# Surrogate-model predictions for possibly hypothetical materials (not first-principles results)

crystal & space group & functional & birefringence at 589 nm \\
\hline
Cu$_{3}$TaTe$_{2}$S$_{2}$ & Cmm2, orthorhombic & ML-r2SCAN+rVV10 shifted to the HSE06 gap & 0.27 \\